orthorhombic WOF$_3$ (P2$_1$2$_1$2$_1$, orthorhombic), (101) face, from the bulk band edges by ML-r²SCAN+U → valence band maximum below the vacuum level 7.72 eV
orthorhombic Cs$_2$Cu$_2$SnS$_4$ (Fddd, orthorhombic), (010) face, from the bulk band edges by ML-DFT (r2SCAN) → valence band maximum below the vacuum level 4.07 eV
trigonal Ba$_2$CaTe$_3$ (P$\bar{3}$m1, trigonal), (10$\bar{1}$0) face, from the bulk band edges by ML-r²SCAN+rVV10 → valence band maximum below the vacuum level 3.86 eV
orthorhombic BaPbTi$_2$O$_6$ (Amm2, orthorhombic), (010) face, from the bulk band edges by ML-DFT (r2SCAN) → valence band maximum below the vacuum level 5.73 eV
triclinic Gd$_2$Ge$_2$O$_7$ (P$\bar{1}$, triclinic), (001) face, from the bulk band edges by ML-hybrid DFT (HSE06) → valence band maximum below the vacuum level 7.83 eV
orthorhombic Mn$_3$O$_2$(BO$_3$) (Pbam, orthorhombic), (010) face, from the bulk band edges by ML-r²SCAN+U → valence band maximum below the vacuum level 4.65 eV
tetragonal CaCrIn$_2$GaF$_{11}$ (P$\bar{4}$m2, tetragonal), (112) face, from the bulk band edges by ML-hybrid DFT (HSE06) → valence band maximum below the vacuum level 5.85 eV
rhombohedral TlLaTe$_2$ (R$\bar{3}$m, rhombohedral), (10$\bar{1}$4) face, from the bulk band edges by ML-hybrid DFT (HSE06) → valence band maximum below the vacuum level 4.26 eV